bilayer of MnSe<sub>3</sub> by ML-r²SCAN+rVV10 (remark: this method failed a lab check) → energy per unit area required to separate the layers 0.368 J m⁻²
AgPS<sub>2</sub> (Pnma, no. 62) by ML-r²SCAN → effective mass of electrons 0.86 mₑ
La11In7 (Fm-3m) by ML-r²SCAN → estimated band gap E<sub>g</sub> 0.00 eV
Sc<sub>4</sub>Ru<sub>7</sub>Ge<sub>6</sub> (Im-3m, no. 229), (Ge_Ru + Ru_Ge) defect complex, charge: 0 by ML-r²SCAN → formation energy of a close antisite pair 1.27 eV
HgRh2Se4 (Fd-3m), La on Hg's site by ML-r²SCAN with HSE06 band edges (remark: further charges may be stable) → E(+/0) - E<sub>VBM</sub> 0.97 eV
melt-quenched amorphous (Al<sub>2</sub>O<sub>3</sub>)<sub>0.55</sub>(BaO)<sub>0.45</sub> by ML-r²SCAN+rVV10 (remark: a learned potential made the glass) → mass density 3.86 g cm⁻³
TaIr<sub>3</sub>/SiGe (110) metal-semiconductor junction by ML-r²SCAN with HSE06 band edges (remark: this method failed a lab check) → Schottky barrier height for electrons 0.72 eV
Ni<sub>4</sub>SnP<sub>5</sub>Cl<sub>3</sub>O<sub>23</sub> (Pmn2<sub>1</sub>, no. 31) by ML-HSE → estimated band gap E<sub>g</sub> 3.18 eV